Machine-learning estimates for known or invented materials

Task: estimate the ML-r²SCAN+rVV10 with HSE06 band edges result for polar orthorhombic ZrO2(210) deposited on anosovite-type Ta3N5(001).
Answer: valence offset (film less substrate) -2.0 eV

Q: What does ML-r²SCAN with hybrid band edges give for amorphous Dy0.9B0.1O1.5 on 4H-SiC (remark: a learned potential made the glass; this method failed a lab check; 4f levels left out)?
A: The electron barrier is 0.0 eV.

Q: What does ML-r²SCAN give for Al3BaC3Na (Amm2, #38)?
A: The electronic permittivity by r2SCAN is 8.

Task: estimate the ML-r²SCAN result for CuMn3Sn6Sr6 (P6_3/mmc, #194).
Answer: plasma frequency 1.6 eV

Q: What does ML-HSE06 + SOC give for the junction between In0.625Al0.375As0.4375Sb0.5625 and CdSeTe (12.5% Te), strained to GaAs (001) (remark: this method failed a lab check)?
A: The electron barrier from the first layer into the second is -0.5 eV.

Q: What does ML-r²SCAN+rVV10 give for Fm-3m HfB12(110) on P-3m1 Er2O2Se(0001) (remark: this method failed a lab check)?
A: The work of separation is 1.8 J/m².

Q: What does ML-r²SCAN give for CdO4Sc2 (Cmcm, #63)?
A: The hole mass is 2.1 m_e.

Task: estimate the ML-HSE06 + SOC result for the junction between Al0.9375Ga0.0625As0.5Sb0.5 and In0.125Al0.6875Ga0.1875Sb, strained to InAs0.6875P0.3125 (001) (remark: this method failed a lab check).
Answer: hole barrier from the first layer into the second -0.5 eV

Task: estimate the ML model of a learned potential result for amorphous Ge20Se54As26.
Answer: density 4.1 g/cm³

Q: What does ML-r²SCAN+U give for a neutral oxygen monovacancy (V_O) in AsO33Sb15Zn8 (Pm, #6) (at the O-rich extreme)?
A: The formation energy is 1.8 eV.

Task: estimate the ML-r²SCAN result for YV5Co3 (Pmmm).
Answer: plasma frequency 2.5 eV

Task: estimate the ML-r²SCAN+rVV10 result for the RuNi2Te2 bilayer (remark: this method failed a lab check).
Answer: work of separation 0.46 J/m²

Q: What does ML-HSE06 + SOC give for the junction between In0.75Ga0.25As0.25Sb0.75 and InAsSb (25% Sb), strained to InAs (001) (remark: this method failed a lab check)?
A: The electron barrier from the first layer into the second is -0.4 eV.

Task: estimate the ML-r²SCAN+rVV10 result for ML ZrS2 in contact with ZrSiTe.
Answer: unrelaxed work of separation 0.3 J/m²

Q: What does ML-r²SCAN with HSE06 band edges give for carbon in an interstitial position (C_i) in CuInO2 (P6_3/mmc, #194) (under the most favorable growth conditions for the defect) (remark: further charges may be stable)?
A: The formation energy with Fermi level in mid gap is 5.6 eV.

Q: What does ML-GGA-PBEsol give for Mg3SbAs2N7 (Cm)?
A: The shear modulus is 57 GPa.

Q: What does ML-r²SCAN give for the crystalline WMo/a-Al2O3 interface, interfacial oxygen 4.5 nm⁻² (remark: a learned potential made the glass; this method failed a lab check)?
A: The effective work function is 4.5 eV.

Task: estimate the ML-r²SCAN result for B2S9Se4Th3V3 (P-1, #2).
Answer: shear modulus 28 GPa

Q: What does ML-r²SCAN give for IrNTi3 (Imma, #74)?
A: The predicted band gap is 0.0 eV.

Q: What does ML-r²SCAN+rVV10 give for amorphous Si68Ba23Sb9 oxide (remark: a learned potential made the glass)?
A: The density is 3.5 g/cm³.

Q: What does ML-r²SCAN give for CoCuP2Sr2 (P-6m2, #187)?
A: The formation energy is -0.8 eV per atom.

Task: estimate the ML-HSE result for the (01-12) surface of AsGaO4 (P3_121, #152) (from the bulk band edges).
Answer: ionization energy 9.8 eV

Task: estimate the ML-r²SCAN+rVV10 result for C22H30N12NiO8 (P-1, #2).
Answer: electron effective mass 10 electron masses

Q: What does ML-r²SCAN give for Ca3PdN (Pm-3m)?
A: The bulk modulus is 60 GPa.

Task: estimate the ML-r²SCAN result for Co3FrHg4 (Pmma, #51).
Answer: bulk modulus 34 GPa

Q: What does ML-r²SCAN give for Ca4Pt3Al (P4/mmm)?
A: The predicted band gap is 0.0 eV.

Q: What does ML-r²SCAN+rVV10 give for a-Zn0.58Sn0.31Ga0.11O1.365 (remark: a learned potential made the glass)?
A: The density is 6.0 g/cm³.

Q: What does ML-r²SCAN give for amorphous SiO2/HfO2 with an oxide layer of 75% Na and 25% Sr (remark: a learned potential made the glass; this method failed a lab check; the HfO2 is largely crystalline)?
A: The threshold shift is -1.53 V.

Q: What does ML-r²SCAN+U give for Cu4FeO8Si (I-42d, #122)?
A: The electron effective mass is 3 electron masses.

Q: What does ML-r²SCAN give for the Be3W/a-ZrO2 interface, interfacial oxygen 4.5 nm⁻² (remark: a learned potential made the glass; this method failed a lab check)?
A: The effective work function is 3.8 eV.

Task: estimate the ML-r²SCAN and r²SCAN+rVV10 result for Cd3Cs2K2Sb14Zn3 (P-1, #2).
Answer: electronic permittivity 12

Task: estimate the ML-r²SCAN+rVV10 result for amorphous lanthanum titanium oxynitride (Ti/(La+Ti) = 0.33, N/(N+O) = 0.33) (remark: a learned potential made the glass).
Answer: formation energy -2.9 eV/atom